# Predictions of a model fitted to DFT

At the ML-r2SCAN+rVV10 level, tetragonal SrGa4(112) on rhombohedral MoS2(0001) (remark: this method failed a lab check) shows a separation work of 0.5 J/m2.

According to ML-r2SCAN+rVV10, the TaBr homobilayer (remark: this method failed a lab check) has an interfacial work of separation of 0.31 J/m2.